Surrogate-model predictions

bulk hexagonal BN, La in place of one B atom next to an extra, interstitial K atom by ML-estimated HSE06 => binding energy (positive if they attract) (La_B(+1) + K_i(+1) → La_B–K_i(+2)) 0.21 eV
4H-SiC (P63mc), complex of a C atom occupying a Si site and Ti in place of one C atom by ML-estimated HSE06 (remark: shallow levels aren't counted) => 0/-1 thermodynamic level below the CBM 0.36 eV